Learned estimates of DFT results for possibly hypothetical materials (not calculations):

## orthorhombic NH<sub>4</sub>B<sub>3</sub>H<sub>8</sub> in Cmcm
ML-r2SCAN+rVV10 results
formation enthalpy: -0.20 eV/atom

## monoclinic Hf<sub>3</sub>Ta<sub>2</sub>N<sub>4</sub> in P2<sub>1</sub>
ML-DFT (PBEsol) results
formation enthalpy: -1.55 eV/atom